Learned estimates of DFT results for possibly hypothetical materials (not first-principles results).

## Cr3Al–a-HfO2 interface, interfacial oxygen 2 nm⁻²
ML-DFT-r2SCAN results
remark: a learned potential made the glass
unrelaxed work of separation: 2.8 J/m²

## a-Ta69Ti19Zr12
ML-DFT-r2SCAN results
remark: a learned potential made the glass
formation energy: 0.2 eV/atom